junction between Al0.75Ga0.25As0.6875Sb0.3125 and In0.4375Ga0.5625As0.0625P0.9375, strained to GaAs (001) by ML-HSE06 + SOC (remark: this method failed a lab check) → CBM of In0.4375Ga0.5625As0.0625P0.9375 relative to Al0.75Ga0.25As0.6875Sb0.3125 -0.02 eV
junction between Hg0.6875Zn0.3125Se and AlP0.375As0.625, strained to GaP (001) by ML-HSE06 + SOC (remark: this method failed a lab check) → CBM of AlAs0.625P0.375 relative to Zn0.3125Hg0.6875Se 0.88 eV
junction between Si and Si0.6875Ge0.1875Sn0.125, strained to GaAs (110) by ML-HSE06 + SOC (remark: this method failed a lab check) → CBM of Si0.6875Ge0.1875Sn0.125 relative to Si 0.22 eV
junction between In0.1875Ga0.8125As0.625Sb0.375 and In0.8125Ga0.1875As0.3125P0.6875, strained to InP (001) by ML-HSE06 + SOC (remark: this method failed a lab check) → CBM of In0.8125Ga0.1875As0.3125P0.6875 relative to In0.1875Ga0.8125As0.625Sb0.375 -0.08 eV
junction between In0.6875Al0.0625Ga0.25As and AlSb0.5As0.5, strained to InP (001) by ML-HSE06 + SOC (remark: this method failed a lab check) → CBM of AlAs0.5Sb0.5 relative to In0.6875Al0.0625Ga0.25As 0.92 eV
junction between InAs and GaSb0.4375P0.5625, strained to Al0.0625Ga0.9375As (001) by ML-HSE06 + SOC (remark: this method failed a lab check) → CBM of GaP0.5625Sb0.4375 relative to InAs 0.97 eV
junction between In0.625Ga0.375As0.9375P0.0625 and Ga0.1875Al0.8125Sb, strained to InP (001) by ML-HSE06 + SOC (remark: this method failed a lab check) → CBM of Al0.8125Ga0.1875Sb relative to In0.625Ga0.375As0.9375P0.0625 0.91 eV
junction between In0.3125Ga0.6875As0.75Sb0.25 and AlSb0.625As0.375, strained to InP (001) by ML-HSE06 + SOC (remark: this method failed a lab check) → CBM of AlAs0.375Sb0.625 relative to In0.3125Ga0.6875As0.75Sb0.25 0.74 eV
junction between GaSb and Hg0.3125Zn0.6875Se0.375Te0.625, strained to MgSe0.5625Te0.4375 (110) by ML-HSE06 + SOC (remark: this method failed a lab check) → CBM of Hg0.3125Zn0.6875Se0.375Te0.625 relative to GaSb -0.35 eV
Zn0.375Cd0.625Se/InP on InP(001) by ML-HSE06 + SOC (remark: this method failed a lab check) → CBM of InP relative to Zn0.375Cd0.625Se 0.12 eV
junction between In0.75Al0.25As0.3125P0.125Sb0.5625 and Cd0.6875Hg0.3125Te, strained to MgSe0.1875Te0.8125 (110) by ML-HSE06 + SOC (remark: this method failed a lab check) → CBM of Hg0.3125Cd0.6875Te relative to In0.75Al0.25As0.3125P0.125Sb0.5625 0.30 eV
junction between ZnSe0.75S0.25 and GaAs, strained to AlAs (001) by ML-HSE06 + SOC (remark: this method failed a lab check) → CBM of GaAs relative to ZnS0.25Se0.75 -0.13 eV
junction between Ga0.3125Al0.6875As and AlP0.0625As0.9375, strained to InP (001) by ML-HSE06 + SOC (remark: this method failed a lab check) → CBM of AlAs0.9375P0.0625 relative to Al0.6875Ga0.3125As -0.14 eV
junction between Cd0.9375Zn0.0625Te and Cd0.6875Mg0.3125S0.25Te0.75, strained to In0.375Al0.625Sb (001) by ML-HSE06 + SOC (remark: this method failed a lab check) → CBM of Cd0.6875Mg0.3125S0.25Te0.75 relative to Zn0.0625Cd0.9375Te -0.04 eV
junction between GaP0.3125As0.6875 and Al0.25Ga0.75As0.375P0.625, strained to GaAs0.8125Sb0.1875 (001) by ML-HSE06 + SOC (remark: this method failed a lab check) → CBM of Al0.25Ga0.75As0.375P0.625 relative to GaAs0.6875P0.3125 0.04 eV
junction between GaP0.375As0.625 and GaAs, strained to AlP (001) by ML-HSE06 + SOC (remark: this method failed a lab check) → CBM of GaAs relative to GaAs0.625P0.375 -0.12 eV